{"compound": "oxygen in rhodium at 750 K", "method": "ML-r²SCAN", "segregation free energy at grain boundaries (ΔF_seg) [eV]": -1.14}
{"compound": "iron in aluminum at 800 K", "method": "ML-r²SCAN", "segregation free energy at grain boundaries (ΔF_seg) [eV]": -0.35}
{"compound": "platinum in tungsten at 900 K", "method": "ML-r²SCAN", "segregation free energy at grain boundaries (ΔF_seg) [eV]": -1.70}
{"compound": "calcium in copper at 800 K", "method": "ML-r²SCAN", "segregation free energy at grain boundaries (ΔF_seg) [eV]": -1.33}
{"compound": "Ge in Ni at 900 K", "method": "ML-r²SCAN", "segregation free energy at grain boundaries (ΔF_seg) [eV]": -0.36}
{"compound": "phosphorus in nickel at 500 K", "method": "ML-r²SCAN", "segregation free energy at grain boundaries (ΔF_seg) [eV]": -1.06}
{"compound": "Ba in an hcp Co matrix (T = 650 K)", "method": "ML-r²SCAN", "segregation free energy at grain boundaries (ΔF_seg) [eV]": -2.05}
{"compound": "carbon in cobalt at 500 K", "method": "ML-r²SCAN", "segregation free energy at grain boundaries (ΔF_seg) [eV]": -0.68}
{"compound": "Sr in Pt at 600 K", "method": "ML-r²SCAN", "segregation free energy at grain boundaries (ΔF_seg) [eV]": -1.50}
{"compound": "strontium in nickel at 550 K", "method": "ML-r²SCAN", "segregation free energy at grain boundaries (ΔF_seg) [eV]": -2.20}
{"compound": "titanium in iridium at 750 K", "method": "ML-r²SCAN", "segregation free energy at grain boundaries (ΔF_seg) [eV]": -0.20}
{"compound": "gold in platinum at 700 K", "method": "ML-r²SCAN", "segregation free energy at grain boundaries (ΔF_seg) [eV]": -0.15}
{"compound": "rhodium in copper at 500 K", "method": "ML-r²SCAN", "segregation free energy at grain boundaries (ΔF_seg) [eV]": -0.13}
{"compound": "osmium in tungsten at 700 K", "method": "ML-r²SCAN", "segregation free energy at grain boundaries (ΔF_seg) [eV]": -1.22}
{"compound": "antimony in iridium at 700 K", "method": "ML-r²SCAN", "segregation free energy at grain boundaries (ΔF_seg) [eV]": -1.03}
{"compound": "O in Cu at 500 K", "method": "ML-r²SCAN", "segregation free energy at grain boundaries (ΔF_seg) [eV]": -0.87}
{"compound": "hydrogen in platinum at 550 K", "method": "ML-r²SCAN", "segregation free energy at grain boundaries (ΔF_seg) [eV]": -0.14}
{"compound": "calcium in iridium at 500 K", "method": "ML-r²SCAN", "segregation free energy at grain boundaries (ΔF_seg) [eV]": -1.52}
{"compound": "rhenium in titanium at 800 K", "method": "ML-r²SCAN", "segregation free energy at grain boundaries (ΔF_seg) [eV]": -0.44}
{"compound": "Na in Ag at 750 K", "method": "ML-r²SCAN", "segregation free energy at grain boundaries (ΔF_seg) [eV]": -0.24}
{"compound": "gallium in titanium at 550 K", "method": "ML-r²SCAN", "segregation free energy at grain boundaries (ΔF_seg) [eV]": -0.24}
{"compound": "S in Ir at 600 K", "method": "ML-r²SCAN", "segregation free energy at grain boundaries (ΔF_seg) [eV]": -1.87}
{"compound": "K in W at 850 K", "method": "ML-r²SCAN", "segregation free energy at grain boundaries (ΔF_seg) [eV]": -2.68}
{"compound": "cadmium in titanium at 550 K", "method": "ML-r²SCAN", "segregation free energy at grain boundaries (ΔF_seg) [eV]": -0.26}
{"compound": "oxygen in iridium at 600 K", "method": "ML-r²SCAN", "segregation free energy at grain boundaries (ΔF_seg) [eV]": -1.40}
{"compound": "magnesium in silver at 550 K", "method": "ML-r²SCAN", "segregation free energy at grain boundaries (ΔF_seg) [eV]": -0.14}
{"compound": "bromine in copper at 850 K", "method": "ML-r²SCAN", "segregation free energy at grain boundaries (ΔF_seg) [eV]": -1.10}
{"compound": "barium in silver at 550 K", "method": "ML-r²SCAN", "segregation free energy at grain boundaries (ΔF_seg) [eV]": -1.38}
{"compound": "Cd in Rh at 900 K", "method": "ML-r²SCAN", "segregation free energy at grain boundaries (ΔF_seg) [eV]": -0.58}
{"compound": "indium in aluminum at 500 K", "method": "ML-r²SCAN", "segregation free energy at grain boundaries (ΔF_seg) [eV]": -0.51}
{"compound": "Ge in Ni at 550 K", "method": "ML-r²SCAN", "segregation free energy at grain boundaries (ΔF_seg) [eV]": -0.38}
{"compound": "lanthanum in tantalum at 750 K", "method": "ML-r²SCAN", "segregation free energy at grain boundaries (ΔF_seg) [eV]": -1.32}